Provenance: each value below was estimated by a machine-learned model emulating the named method, and none was calculated or measured. Some random noise has been added.

For Rh(001) bonded to LaPO4(010) with 7.0 S atoms per square nanometre in between (remark: not checked against measurements), ML-r2SCAN gives the relaxed separation work (lower of the values for leaving the impurity on the film or on the substrate) as 0.4 J/m2.
Using ML-r2SCAN+rVV10, we find that the interfacial work of separation for the interface between Mg(0001) and ZrC(001) containing O at 1.21 monolayer coverage (remark: this method has passed no lab check, and failed one on pairs that react) is 0.4 J/m2.
The ML-r2SCAN number for the separation energy per unit area (after relaxation, impurity kept on the side that minimizes the energy) of Sb(0001) on Nb-ended NbB2(0001) with H at a coverage of 0.57 ML trapped beneath the film (remark: not checked against measurements) is about 1.3 J/m2.
When Mo2C(111) covered first with 12.9 atoms/nm² of Cl and then with Pb(001) (remark: not checked against measurements) is treated with ML-r2SCAN, the relaxed work of adhesion is 0.9 J/m2.
Density functional theory with ML-r2SCAN+rVV10 puts the relaxed work of separation (impurity left on the energetically preferred surface) for Pt3Sn(111)/O-ended PdCoO2(0001) with B at a dose of 4.5e14 cm^-2 between film and substrate (remark: this method has passed no lab check, and failed one on pairs that react) at about 2.87 J/m2.
The table lists the ML-r2SCAN relaxed separation work for the interface between Ru(0001) and Ti-ended PbTiO3(100) containing 1.4e15 atoms/cm² of C (remark: not checked against measurements) as about 0.94 J/m2.
The interfacial work of separation obtained with ML-r2SCAN+rVV10 for Y(0001) on Ta2C(01-11) with an amount of Al equivalent to 2/3 ML trapped beneath the film (remark: this method has passed no lab check, and failed one on pairs that react) is 3.1 J/m2.
The entry for the interface between Ru(0001) and rutile-type TiO2(110) containing F at 0.92 monolayer coverage (remark: not checked against measurements) records the ML-r2SCAN relaxed work of separation (cost per unit area of detaching the film, with the impurity on the more favourable face) as 0.3 J/m2.
This section concerns the CuPd(110)/bixbyite-type In2O3(110) interface with 4.1 C atoms per square nanometre (remark: this method failed a lab check: a work of adhesion's change between two substrates), whose impurity-modified work of separation in ML-r2SCAN+rVV10 is 2.23 J/m2.
